None of the values below was calculated or measured; each is a machine-learned estimate of what the named method would yield. Some random noise has been added.

Based on surrogate HSE06, the association energy (neutral pair from neutral constituents, isolated defects minus complex) for a pair made of a substitutional Ta atom and an interstitial Ag atom in Si (silicon) is estimated at 1.1 eV.
The surrogate HSE06 data give the total binding energy (energy released on assembling the neutral cluster from isolated neutral defects) for a vacant site bordered by three P and one Bi in substitutional positions in Si-I as 7.4 eV.
The surrogate HSE06 data give the total binding energy for a vacant site bordered by three Sb and one Mg in substitutional positions in elemental silicon (remark: all defects neutral) as about 7.3 eV.
Note that the surrogate HSE06 binding energy for neutral pair from neutral constituents (energy cost of separating the pair) for substitutional Ba on the Ge site complexed with substitutional Cd on the Si site (BaGe–CdSi) in zinc-blende Si0.5Ge0.5 (long-range-ordered alloy) is 1.8 eV.
The surrogate HSE06 binding energy (positive if they attract) (between neutral defects) for Re on Si's site next to interstitial Zr in zinc-blende SiGe (F-43m, an ordered alloy) is 2.4 eV.
Modelling Pd on Ge's site next to interstitial Co in zinc-blende SiGe (F-43m, an ordered alloy) with surrogate HSE06, one finds that the binding energy (positive if they attract) (between neutral defects) is about 1.84 eV.
As for the defect in silicon-I made by adding interstitial chlorine to the vacancy-dopant cluster Sb4V, the sequential binding energy (energy with which the preformed neutral cluster holds one further neutral interstitial) with surrogate HSE06 comes out at about 0.2 eV.
For a pair made of interstitial platinum and silver on a lattice site in diamond-cubic Ge, the binding energy (positive if they attract) (between neutral defects) at the surrogate HSE06 level of theory is about 1.2 eV.
Using surrogate HSE06, we find that the binding energy (positive if they attract) (between neutral defects) for a Mg–Ni defect pair (Mg_Si–Ni_i) in zincblende SiGe (F-43m, #216, ordered arrangement of the alloy atoms) is about 1.6 eV.
The surrogate HSE06 value of the pair binding energy for neutral defects (> 0 is attractive) for a defect pair of Ge-site Bi and B at an interstitial site in zinc-blende Si0.5Ge0.5 (F-43m, cubic, ordered alloy phase) is 0.3 eV.
For one sodium atom in an interstitial position trapped by a cluster of four In substituted next to a vacancy in diamond cubic Si, the surrogate HSE06 trap binding energy (last interstitial only, all species neutral, positive if trapped) is 0.9 eV.
With the surrogate HSE06 functional, the incremental binding energy (separate cluster and interstitial minus the combined complex, all neutral) for the vacancy-centred CV cluster in silicon with a single molybdenum interstitial attached works out to 3.9 eV.
For niobium at an interstitial site attached to the vacancy-centred Sn3V cluster in silicon (remark: all defects neutral), the surrogate HSE06 interstitial-to-cluster binding energy is about 1.6 eV.
The incremental interstitial binding energy for a vacancy with two As on neighbouring lattice sites in Ge (germanium) with a single carbon interstitial attached (remark: all defects neutral), according to surrogate HSE06, is about 2.4 eV.
System: a nickel–tantalum defect pair (Ni_i–Ta_Ge) in diamond-cubic Ge; functional: surrogate HSE06; binding energy (positive means attraction) for neutral defects: 2.02 eV.
